Surrogate-model predictions for possibly hypothetical materials.

the junction between BaZrO3 and Ca0.5Pb0.5ZrO3, (001) orientation, at the in-plane lattice constant of LaScO3 was studied in an ML model of a dielectric-dependent hybrid + SOC (remark: this method failed a lab check), where its CBM of Ca0.5Pb0.5ZrO3 relative to BaZrO3 equals 0.50 eV.
monolayer SnSe on Mo(110) was studied in ML-r2SCAN+rVV10 with HSE06 band edges (remark: this method failed a lab check), where its Ec − EF at the interface equals 0.70 eV.
Within ML-r2SCAN+rVV10, amorphous Hf0.65Zr0.26La0.09O1.676N0.186 (remark: a learned potential made the glass) is found to have a tensile modulus of 141 GPa.
BiGeS4 (P2/c) (at 300 K) was studied in ML-r2SCAN+rVV10, where its lattice thermal conductivity κl in the absence of isotopic disorder equals 1.30 W/mK.